Approximate values from a learned model for known or invented materials.

When Mo2CrSi (Ama2) is calculated with ML-r2SCAN, the lowest unscreened intraband plasma energy over electric-field directions is 4.51 eV.
We ran ML-r2SCAN on Sc3ReB7 (Cmcm) and found that its lowest unscreened intraband plasma energy over electric-field directions is 1.69 eV.
We ran ML-r2SCAN on Ba3Pd2Ag (R-3c) and found that its lowest unscreened intraband plasma energy over electric-field directions is 2.47 eV.
We ran ML-r2SCAN on LaRhIn5 (P4/mmm) and found that its lowest unscreened intraband plasma energy over electric-field directions is 4.00 eV.
We ran ML-r2SCAN on Ta3Mo3B4 (Amm2) and found that its lowest unscreened intraband plasma energy over electric-field directions is 3.94 eV.
We ran ML-r2SCAN+rVV10 on Th2TaSe6 (C2/m) and found that its lowest unscreened intraband plasma energy over electric-field directions is 0.62 eV.
When BaMgSb2 (I4/mmm) is calculated with ML-r2SCAN+rVV10, the lowest unscreened intraband plasma energy over electric-field directions is 0.33 eV.
We ran ML-r2SCAN on LaNiZn (Pccn) and found that its lowest unscreened intraband plasma energy over electric-field directions is 2.85 eV.
We ran ML-r2SCAN on Ti15Mo6Al7 (R-3m) and found that its lowest unscreened intraband plasma energy over electric-field directions is 1.63 eV.
We ran ML-r2SCAN on Y6Tm3AlGe9Ir2 (P4/m) and found that its lowest unscreened intraband plasma energy over electric-field directions is 1.89 eV.
When HoThCo4 (Pmmm) is calculated with ML-r2SCAN, the lowest unscreened intraband plasma energy over electric-field directions is 1.54 eV.
We ran ML-r2SCAN+rVV10 on Ba2Ag6Sb3Rh2 (P21/m) and found that its lowest unscreened intraband plasma energy over electric-field directions is 1.88 eV.
When ZnRhPtIn (I-4m2) is calculated with ML-r2SCAN, the lowest unscreened intraband plasma energy over electric-field directions is 5.13 eV.
We ran ML-r2SCAN on Sc3NiCu2Ag3 (P-62m) and found that its lowest unscreened intraband plasma energy over electric-field directions is 3.32 eV.
We ran ML-r2SCAN on Pd5Si3N (P63/mcm) and found that its lowest unscreened intraband plasma energy over electric-field directions is 3.40 eV.
When Y6MgV2CuBi (C2/m) is calculated with ML-r2SCAN, the lowest unscreened intraband plasma energy over electric-field directions is 1.40 eV.